Surrogate-model predictions

1. NbGa3(112) grown on Zn2SnO4(100) [spinel (110)]: ML-predicted r2SCAN+rVV10 (remark: this method failed a lab check: work of separation) work of separation 1.6 J/m²
2. P63/mmc Tl(10-11) on Fd-3m LaPt2(111): ML-predicted r2SCAN+rVV10 work of separation 1.8 J/m²
3. TiGa3(112) grown on TmAu(110): ML-predicted r2SCAN+rVV10 work of separation 2.4 J/m²
4. PtTe2(0001) grown on MgAl2C2(0001): ML-predicted r2SCAN+rVV10 (remark: this method failed a lab check: work of separation) work of separation 0.7 J/m²
5. BaNiO3(10-10) grown on BaMg2Bi2(0001): ML-predicted r2SCAN+rVV10 work of separation 1.2 J/m²
6. PdS(110) grown on HfSe3(001): ML-predicted r2SCAN+rVV10 work of separation 0.3 J/m²
7. P21/m Ir4Si5(001) on Fm-3m HoAs(100): ML-predicted r2SCAN+rVV10 work of separation 1.8 J/m²
8. P213 RhSi(100) on I4/mmm Ca4As2O(001): ML-predicted r2SCAN+rVV10 (remark: this method failed a lab check: work of separation) work of separation 1.9 J/m²
9. Pm-3m CsPbF3(100) on Pnma BaI2(100): ML-predicted r2SCAN+rVV10 work of separation 0.2 J/m²
10. Rh(111) grown on LaRh2(110): ML-predicted r2SCAN+rVV10 work of separation 3.8 J/m²
11. NbC(100) grown on AuSn4(010): ML-predicted r2SCAN+rVV10 work of separation 1.2 J/m²
12. YPd3(111) grown on hexagonal NbN(10-11): ML-predicted r2SCAN+rVV10 work of separation 3.3 J/m²
13. ThCl4(001) grown on MgSe(100): ML-predicted r2SCAN+rVV10 work of separation 0.5 J/m²
14. ZrSi2(001) grown on LaZn(110): ML-predicted r2SCAN+rVV10 work of separation 2.4 J/m²
15. R-3 Mo3Te4(10-11) on P4/nmm LiOH(001): ML-predicted r2SCAN+rVV10 (remark: this method failed a lab check: work of separation) work of separation 0.3 J/m²
16. Ba(110) on KBr(001) (rock salt structure): ML-predicted r2SCAN+rVV10 (remark: this method failed a lab check: a work of adhesion's change between two substrates) work of separation 0.2 J/m²
17. InBi(102) grown on V(110): ML-predicted r2SCAN+rVV10 work of separation 2.4 J/m²
18. R-3m PtCoO2(01-12) on Pm-3m PrHg(100): ML-predicted r2SCAN+rVV10 work of separation 3.5 J/m²
19. Ca(001) coating on LaGaO3(010): ML-predicted r2SCAN+rVV10 (remark: this method failed a lab check: a work of adhesion's change between two substrates) work of separation 3.4 J/m²
20. Nb3Sn(110) grown on V3B4(001): ML-predicted r2SCAN+rVV10 work of separation 5.1 J/m²
21. BaSnO3(100) grown on SrZn2As2(10-11): ML-predicted r2SCAN+rVV10 work of separation 1.6 J/m²
22. R-3 Mo3Te4(10-11) on C2/m Ta2Te3(20-1): ML-predicted r2SCAN+rVV10 work of separation 0.3 J/m²
23. Ti5Si3(0001) grown on SnS2(0001): ML-predicted r2SCAN+rVV10 (remark: this method failed a lab check: work of separation) work of separation 3.9 J/m²
24. Nb(110) coating on MgSiN2(100): ML-predicted r2SCAN+rVV10 (remark: this method failed its lab check) work of separation 2.6 J/m²